# Approximate values from a learned model

Crystal & Theory & Remark & Result \\
\hline
Si0.375Ge0.625/AlAs0.75P0.25 on GaAs(110) & ML-HSE06+SOC & this method failed a lab check & CBO (AlAs$_{0.75}$P$_{0.25}$ − Si$_{0.375}$Ge$_{0.625}$) 0.00 eV \\
In0.4375Al0.5625As0.75Sb0.25/In0.375Ga0.625As0.3125Sb0.6875 on In0.6875Al0.3125Sb(001) & ML-HSE06+SOC & this method failed a lab check & CBO (In$_{0.375}$Ga$_{0.625}$As$_{0.3125}$Sb$_{0.6875}$ − In$_{0.4375}$Al$_{0.5625}$As$_{0.75}$Sb$_{0.25}$) -0.27 eV \\
In$_{0.875}$Al$_{0.125}$As$_{0.625}$P$_{0.375}$/GaP$_{0.5625}$Sb$_{0.4375}$, (001) orientation, at the in-plane lattice constant of In$_{0.75}$Ga$_{0.25}$P & ML-HSE06+SOC & this method failed a lab check & CBO (GaP$_{0.5625}$Sb$_{0.4375}$ − In$_{0.875}$Al$_{0.125}$As$_{0.625}$P$_{0.375}$) 0.61 eV \\
In$_{0.5}$Al$_{0.5}$As$_{0.5625}$Sb$_{0.4375}$/InAs$_{0.3125}$P$_{0.6875}$, (001) orientation, at the in-plane lattice constant of InP & ML-HSE06+SOC & this method failed a lab check & CBO (InAs$_{0.3125}$P$_{0.6875}$ − In$_{0.5}$Al$_{0.5}$As$_{0.5625}$Sb$_{0.4375}$) -0.60 eV \\